Surrogate-model predictions for possibly hypothetical materials (not simulated directly):

hexagonal Ti (0001) on a B2 SmRh (111) substrate
functional: ML-r2SCAN+rVV10
remark: this method failed a lab check
work of separation (WoS): 3.92 J/m^2

Fm-3m LiCl(100) on R-3m RbLaSe2(10-11)
functional: ML-r2SCAN+rVV10
remark: this method failed a lab check
work of separation (WoS): 0.22 J/m^2

cubic TaN (100) on a cubic ErNiSb (100) substrate
functional: ML-r2SCAN+rVV10
remark: this method failed a lab check
work of separation (WoS): 2.06 J/m^2

full-Heusler Co2FeAl (111) on a cubic YH2 (111) substrate
functional: ML-r2SCAN+rVV10
remark: this method failed a lab check
work of separation (WoS): 2.61 J/m^2